Machine-learning estimates, not calculations

ML-r2SCAN+rVV10 gives the CuGaS2(110)/ScAuSn(110) interface a work of separation of 1.3 J/m². ML-r2SCAN+rVV10 predicts that the Ag(100)/Li(110) interface has a work of separation of 2 J/m².